Machine-learning estimates, not calculations

estimated r²SCAN+rVV10 gives TaGe2(0001)/SmRh(111) an ideal work of separation (W_sep) of 3.38 J/m².
estimated r²SCAN+rVV10 gives IrO2(100)/InI(111) (remark: this method failed a lab check: work of separation) an ideal work of separation (W_sep) of 1.63 J/m².
estimated r²SCAN+rVV10 gives PtO2(100)/Bi2Al4O9(100) an ideal work of separation (W_sep) of 0.63 J/m².
estimated r²SCAN+rVV10 gives R-3m PtCoO2(01-12) on P63/mmc Dy(0001) an ideal work of separation (W_sep) of 4.22 J/m².
estimated r²SCAN+rVV10 gives Pm-3m YbIn(110) on Pnma Co2Si(100) an ideal work of separation (W_sep) of 3.14 J/m².
estimated r²SCAN+rVV10 gives CoSi2(110)/ScTaO4(110) (remark: this method failed a lab check: work of separation) an ideal work of separation (W_sep) of 1.13 J/m².
estimated r²SCAN+rVV10 predicts that Y(0001)/TaN-ended TaN(11−21) (ε-TaN type) (remark: this method has passed no lab check, and failed one on pairs that react) has a separation work of 3.25 J/m².
estimated r²SCAN+rVV10 predicts that C2/m TiO(20-1) on P-3m1 Ag2F(10-10) has an ideal work of separation (W_sep) of 2.52 J/m².
estimated r²SCAN+rVV10 gives Bi(01-12)/Cu3Ge(001) an ideal work of separation (W_sep) of 1.28 J/m².
estimated r²SCAN+rVV10 predicts that Fm-3m ScSe(100) on Pm-3m KHgF3(110) (remark: this method failed a lab check: work of separation) has an ideal work of separation (W_sep) of 3.06 J/m².
estimated r²SCAN+rVV10 gives ErMg(111)/hexagonal C(0001) an ideal work of separation (W_sep) of 1.22 J/m².
estimated r²SCAN+rVV10 gives Fm-3m InTe(100) on Cmce Ba5Sb4(201) (remark: this method failed a lab check: work of separation) an ideal work of separation (W_sep) of 0.89 J/m².
estimated r²SCAN+rVV10 gives Ca(111)/B-type pentoxide-type Ta2O5(110) (remark: this method failed a lab check: a work of adhesion's change between two substrates) a separation work of 2.11 J/m².
estimated r²SCAN+rVV10 gives TaO2(101)/CuInS2(103) (remark: this method failed a lab check: work of separation) an ideal work of separation (W_sep) of 1.73 J/m².
estimated r²SCAN+rVV10 predicts that ScB2(11-20)/NiB(010) has an ideal work of separation (W_sep) of 3.81 J/m².
estimated r²SCAN+rVV10 gives Rb2HgO2(001)/TiO2(112) (I41/amd) an ideal work of separation (W_sep) of 0.29 J/m².